Machine-learning estimates, not calculations

P4/mmm BaNb4O6(001) on Pnma GaO2H(100) | ML-predicted r2SCAN+rVV10 (remark: this method failed a lab check: work of separation) | work of interfacial separation: 1 J/m²
Pm-3m ScAl3(110) on R-3m LiRhO2(10-14) | ML-predicted r2SCAN+rVV10 (remark: this method failed a lab check: work of separation) | work of interfacial separation: 3.4 J/m²
P42/nmc ZrO2(101) on P-3m1 BaMg2P2(0001) | ML-predicted r2SCAN+rVV10 | work of interfacial separation: 1.2 J/m²
fcc Cu (100)/tetragonal ZnF2 (110) | ML-predicted r2SCAN+rVV10 (remark: this method failed a lab check: work of separation) | work of interfacial separation: 0.8 J/m²